{"compound": "Ag3GdO3", "space_group": "R-3c", "system": "chlorine at the oxygen position (Cl_O)", "method": "ML-HSE06", "remark": "further charges may be stable", "(+/0) thermodynamic transition level above the valence band edge [eV]": 2.04}
{"compound": "Sr2ZnN2", "space_group": "I4/mmm", "system": "Sr on Zn's site", "method": "ML-r²SCAN with HSE06 band edges", "remark": "further charges may be stable", "(+/0) thermodynamic transition level above the valence band edge [eV]": 0.42}
{"compound": "praseodymium oxybromide (PrOBr)", "space_group": "P4/nmm", "system": "chlorine at the oxygen position (Cl_O)", "method": "ML-HSE06", "remark": "further charges may be stable; 4f levels left out", "(+/0) thermodynamic transition level above the valence band edge [eV]": 5.26}
{"compound": "Ta2FePtSn2", "space_group": "I-42d", "system": "Ni on Sn's site", "method": "ML-r²SCAN with HSE06 band edges", "remark": "further charges may be stable", "(+/0) thermodynamic transition level above the valence band edge [eV]": 0.40}
{"compound": "Cu4SiP8", "space_group": "I41/a", "system": "S on P's site", "method": "ML-HSE06", "remark": "further charges may be stable", "(+/0) thermodynamic transition level above the valence band edge [eV]": 1.38}
{"compound": "wurtzite nickel oxide", "system": "boron at the nickel position (B_Ni)", "method": "ML-HSE06", "remark": "further charges may be stable", "(+/0) thermodynamic transition level above the valence band edge [eV]": 2.40}
{"compound": "ruthenium ditelluride (RuTe2)", "space_group": "Pnnm", "system": "chlorine at the tellurium position (Cl_Te)", "method": "ML-r²SCAN with HSE06 band edges", "remark": "further charges may be stable", "(+/0) thermodynamic transition level above the valence band edge [eV]": 0.32}
{"compound": "Sr5Ge2N6", "space_group": "C2/c", "system": "Sm on Sr's site", "method": "ML-HSE06", "remark": "further charges may be stable; 4f levels left out", "(+/0) thermodynamic transition level above the valence band edge [eV]": 2.53}
{"compound": "inverse spinel zinc orthostannate", "space_group": "P4_122", "system": "chlorine at the oxygen position (Cl_O)", "method": "ML-HSE06", "remark": "further charges may be stable", "(+/0) thermodynamic transition level above the valence band edge [eV]": 3.27}
{"compound": "gittinsite (CaO7Si2Zr)", "system": "nitrogen at the oxygen position (N_O)", "method": "ML-HSE06", "remark": "further charges may be stable", "(+/0) thermodynamic transition level above the valence band edge [eV]": 1.36}
{"compound": "Rb3Ta2VGeSO9", "space_group": "C2", "system": "S vacancy", "method": "ML-r²SCAN with HSE06 band edges", "remark": "further charges may be stable", "(+/0) thermodynamic transition level above the valence band edge [eV]": 1.67}
{"compound": "Tl3NbSe4", "space_group": "I-43m", "system": "Cr on Tl's site", "method": "ML-HSE06", "remark": "further charges may be stable", "(+/0) thermodynamic transition level above the valence band edge [eV]": 0.92}
{"compound": "CuNbS3", "space_group": "Pnma", "system": "W on Nb's site", "method": "ML-DD-RSH-CAM", "remark": "further charges may be stable", "(+/0) thermodynamic transition level above the valence band edge [eV]": 0.55}
{"compound": "O6TeTiZn", "space_group": "P312", "system": "oxygen vacancy (V_O)", "method": "ML-r²SCAN with HSE06 band edges", "remark": "further charges may be stable", "(+/0) thermodynamic transition level above the valence band edge [eV]": 2.19}
{"compound": "Ba7IrMo2O17Ta2", "space_group": "Pc", "system": "hydrogen interstitial (H_i)", "method": "ML-r²SCAN with HSE06 band edges", "remark": "further charges may be stable", "(+/0) thermodynamic transition level above the valence band edge [eV]": 1.41}
{"compound": "Ag2CdS3SeSn", "space_group": "Cm", "system": "indium at the cadmium position (In_Cd)", "method": "ML-r²SCAN+rVV10 with HSE06 band edges", "remark": "further charges may be stable", "(+/0) thermodynamic transition level above the valence band edge [eV]": 1.09}
{"compound": "Pt2Se3Tl", "space_group": "P-3m1", "system": "iodine at the selenium position (I_Se)", "method": "ML-HSE06", "remark": "further charges may be stable", "(+/0) thermodynamic transition level above the valence band edge [eV]": 0.73}
{"compound": "K6Si2O7", "space_group": "P21/c", "system": "Sr on K's site", "method": "ML-r²SCAN with HSE06 band edges", "remark": "further charges may be stable", "(+/0) thermodynamic transition level above the valence band edge [eV]": 5.08}
{"compound": "CdCu2Se3SnTe", "space_group": "Cm", "system": "antimony at the tin position (Sb_Sn)", "method": "ML-HSE06", "remark": "further charges may be stable", "(+/0) thermodynamic transition level above the valence band edge [eV]": 0.50}
{"compound": "Ba2InS3F", "space_group": "P1", "system": "S vacancy", "method": "ML-DD-RSH-CAM", "remark": "further charges may be stable", "(+/0) thermodynamic transition level above the valence band edge [eV]": 1.97}
{"compound": "HfSe3Tl2", "space_group": "P2_1/m", "system": "bromine at the selenium position (Br_Se)", "method": "ML-HSE06", "remark": "further charges may be stable", "(+/0) thermodynamic transition level above the valence band edge [eV]": 0.98}
{"compound": "MnSiS3", "space_group": "Pnma", "system": "Nb on Mn's site", "method": "ML-DD-RSH-CAM", "remark": "further charges may be stable", "(+/0) thermodynamic transition level above the valence band edge [eV]": 1.45}
{"compound": "hafnium disulfide (HfS2)", "space_group": "R-3m", "system": "nitrogen at the sulfur position (N_S)", "method": "ML-HSE06", "remark": "further charges may be stable", "(+/0) thermodynamic transition level above the valence band edge [eV]": 0.07}
{"compound": "YGaO3", "space_group": "Pnma", "system": "Cu on O's site", "method": "ML-HSE06", "remark": "further charges may be stable", "(+/0) thermodynamic transition level above the valence band edge [eV]": 3.87}